RbOBr (Pmmn, orthorhombic)
functional: ML-r2SCAN and r2SCAN+rVV10
ε$_{s}$: 5.44